Properties predicted by machine learning.

* C15H12BrF2N3O3 (space group P-1): ML-r2SCAN+rVV10 energy offset of the second conduction band from the first 0.06 eV
* lithium fluorosulfonate (space group C2/m): ML-r2SCAN+rVV10 energy offset of the second conduction band from the first 1.58 eV
* Cs4TeO4 (space group P-1): ML-r2SCAN+rVV10 energy offset of the second conduction band from the first 0.12 eV
* CsAs4O6At (space group P6/mmm): ML-r2SCAN+rVV10 energy offset of the second conduction band from the first 0.23 eV
* AgSb4O6Br (space group P6/mmm): ML-r2SCAN+rVV10 energy offset of the second conduction band from the first 0.17 eV
* C14H6CoKTc2O8 (space group I41/a): ML-r2SCAN+rVV10 energy offset of the second conduction band from the first 0.00 eV
* Li3SF (space group Pm-3m): ML-r2SCAN energy offset of the second conduction band from the first 0.98 eV
* Cs2BaCeF8 (space group I-4m2): ML-r2SCAN energy offset of the second conduction band from the first 0.04 eV
* LaRuInH6 (space group P312): ML-r2SCAN energy offset of the second conduction band from the first 1.22 eV
* Cs2TiGe2O6(OH)2 (space group P-1): ML-r2SCAN energy offset of the second conduction band from the first 0.11 eV
* Cs2Li2TeSe (space group P4mm): ML-r2SCAN+rVV10 energy offset of the second conduction band from the first 0.26 eV
* RbKCrO4 (space group P21/m): ML-r2SCAN energy offset of the second conduction band from the first 0.00 eV
* Sb(SeO4)F3 (space group P2_12_12_1): ML-r2SCAN+rVV10 energy offset of the second conduction band from the first 0.74 eV
* Ca2CdAs2 (space group Cmc2_1): ML-r2SCAN+rVV10 energy offset of the second conduction band from the first 0.36 eV
* Ca2SnC2 (space group P-3m1): ML-r2SCAN energy offset of the second conduction band from the first 1.52 eV
* C36H36N2Si2 (space group P-1): ML-r2SCAN+rVV10 energy offset of the second conduction band from the first 1.08 eV